Estimates for ideal, clean interfaces

Pm-3m AuZn(100) on P42/mnm GeO2(100) by estimated r2SCAN+rVV10 (remark: this method failed a lab check: work of separation) => work of separation (WoS) 1.65 J/m²
cubic PmPo(100)/orthorhombic nickel germanide (001) interface by estimated r2SCAN+rVV10 => work of separation (WoS) 1.5 J/m²
fcc palladium(111)/tetragonal tin monoxide (001) interface by estimated r2SCAN+rVV10 (remark: this method failed a lab check: work of separation) => work of separation (WoS) 2.3 J/m²
fcc aluminum(100)/rhombohedral indium monoselenide (0001) interface by estimated r2SCAN+rVV10 (remark: this method failed a lab check: work of separation) => work of separation (WoS) 0.27 J/m²
orthorhombic Ru5Si3(100)/orthorhombic disilicon dinitride oxide (100) interface by estimated r2SCAN+rVV10 (remark: this method failed a lab check: work of separation) => work of separation (WoS) 2.68 J/m²
fcc copper(111)/monoclinic zirconium tritelluride (001) interface by estimated r2SCAN+rVV10 => work of separation (WoS) 1.23 J/m²
hexagonal tungsten mononitride (10-12)/rhombohedral NaInSe2(10-14) interface by estimated r2SCAN+rVV10 (remark: this method failed a lab check: work of separation) => work of separation (WoS) 2.21 J/m²
C15 YPt2(100)/zinc-blende zinc telluride (100) interface by estimated r2SCAN+rVV10 (remark: this method failed a lab check: work of separation) => work of separation (WoS) 1.59 J/m²